Machine-learning estimates for real and hypothetical materials (not calculations)

With ML-r²SCAN+rVV10 shifted to the HSE06 gap, we obtain for C10H8AlI2N2 [P-1] a predicted absorption threshold measured from the band-gap energy of 0.069 eV.
Calculations on Li2MgS4Si [Ccce] with ML-r²SCAN shifted to the HSE06 gap yield a predicted absorption threshold measured from the band-gap energy of 0.663 eV.
With ML-r²SCAN+rVV10 shifted to the HSE06 gap, we obtain for Br6RuTl2 [I4/mmm] a predicted absorption threshold measured from the band-gap energy of 0.249 eV.
Calculations on AgSbP2Se6 [R-3] with ML-r²SCAN+rVV10 shifted to the HSE06 gap yield a predicted absorption threshold measured from the band-gap energy of 0.219 eV.
With ML-r²SCAN+rVV10 shifted to the HSE06 gap, we obtain for CsKSiSe2S [C2/m] a predicted absorption threshold measured from the band-gap energy of 0.426 eV.
With ML-r²SCAN+rVV10 shifted to the HSE06 gap, we obtain for K2PbTe4Zr [P2/m] a predicted absorption threshold measured from the band-gap energy of 0.408 eV.
With ML-r²SCAN+U shifted to the HSE06 gap, we obtain for K2Co(WO3)2 [C2/m] a predicted absorption threshold measured from the band-gap energy of 0.211 eV.
With ML-r²SCAN+U shifted to the HSE06 gap, we obtain for O15SrTa10 [Cmce] a predicted absorption threshold measured from the band-gap energy of 0.159 eV.
With ML-r²SCAN shifted to the HSE06 gap, we obtain for CuF7InNa2 [Pnma] a predicted absorption threshold measured from the band-gap energy of 0.094 eV.
Calculations on AuKLa2O5 [P4/mbm] with ML-r²SCAN shifted to the HSE06 gap yield a predicted absorption threshold measured from the band-gap energy of 0.412 eV.
With ML-r²SCAN+rVV10 shifted to the HSE06 gap, we obtain for C6H16N6O6 [P21/c] a predicted absorption threshold measured from the band-gap energy of 0.068 eV.
With ML-r²SCAN shifted to the HSE06 gap, we obtain for Fr2CsBe6P3H6 [Cmcm] a predicted absorption threshold measured from the band-gap energy of 0.480 eV.
With ML-r²SCAN+U shifted to the HSE06 gap, we obtain for Cu3O9U2 [C2/c] a predicted absorption threshold measured from the band-gap energy of 0.112 eV.
With ML-r²SCAN shifted to the HSE06 gap, we obtain for Ni3O18P4V2 [P-1] a predicted absorption threshold measured from the band-gap energy of 0.065 eV.
With ML-r²SCAN+rVV10 shifted to the HSE06 gap, we obtain for BaCaCl16Pb4Sr2 [P4/mbm] a predicted absorption threshold measured from the band-gap energy of 0.289 eV.
Calculations on F2HgMg3O8P2V [P-1] with ML-r²SCAN+U shifted to the HSE06 gap yield a predicted absorption threshold measured from the band-gap energy of 0.886 eV.
With ML-r²SCAN+U shifted to the HSE06 gap, we obtain for CsFe4K11O16 [I-42m] a predicted absorption threshold measured from the band-gap energy of 0.039 eV.
With ML-r²SCAN+rVV10 shifted to the HSE06 gap, we obtain for Cu3LaNp2S6 [C2/m] a predicted absorption threshold measured from the band-gap energy of 0.189 eV.
Calculations on GaH3 [Cmcm] with ML-r²SCAN shifted to the HSE06 gap yield a predicted absorption threshold measured from the band-gap energy of 0.708 eV.
Calculations on Ba2ScAlTe5 [Cmc21] with ML-r²SCAN+rVV10 shifted to the HSE06 gap yield a predicted absorption threshold measured from the band-gap energy of 0.310 eV.
With ML-r²SCAN shifted to the HSE06 gap, we obtain for O12Pb3Sc4 [Pmm2] a predicted absorption threshold measured from the band-gap energy of 0.416 eV.
With ML-r²SCAN+U shifted to the HSE06 gap, we obtain for CrMgO7P2 [P21/c] a predicted absorption threshold measured from the band-gap energy of 0.169 eV.
With ML-r²SCAN+rVV10 shifted to the HSE06 gap, we obtain for C20H15I3O2 [P-1] a predicted absorption threshold measured from the band-gap energy of 0.072 eV.
With ML-r²SCAN+rVV10 shifted to the HSE06 gap, we obtain for K2Y2ZrO6 [C2/m] a predicted absorption threshold measured from the band-gap energy of 0.290 eV.
Calculations on As4GeSnZn2 [I-4] with ML-r²SCAN shifted to the HSE06 gap yield a predicted absorption threshold measured from the band-gap energy of 0.073 eV.
Calculations on CIO8ScZn [I222] with ML-r²SCAN shifted to the HSE06 gap with spin–orbit coupling yield a predicted absorption threshold measured from the band-gap energy of 0.134 eV.
With ML-r²SCAN+rVV10 shifted to the HSE06 gap, we obtain for As3In3TeZn [Cm] a predicted absorption threshold measured from the band-gap energy of 0.084 eV.
Calculations on Cl9FeK2Ti2 [P3] with ML-r²SCAN+U shifted to the HSE06 gap yield a predicted absorption threshold measured from the band-gap energy of 0.090 eV.
With ML-r²SCAN shifted to the HSE06 gap, we obtain for AlO6TlZn3 [R3m] a predicted absorption threshold measured from the band-gap energy of 0.116 eV.
Calculations on PO4MnBr3 [P63] with ML-r²SCAN+U+rVV10 shifted to the HSE06 gap yield a predicted absorption threshold measured from the band-gap energy of 0.058 eV.
With ML-r²SCAN+rVV10 shifted to the HSE06 gap, we obtain for H14N2O3Sn16 [P-1] a predicted absorption threshold measured from the band-gap energy of 0.245 eV.
Calculations on Cd3Na6S4Se6Te2 [Pm] with ML-r²SCAN+rVV10 shifted to the HSE06 gap yield a predicted absorption threshold measured from the band-gap energy of 0.268 eV.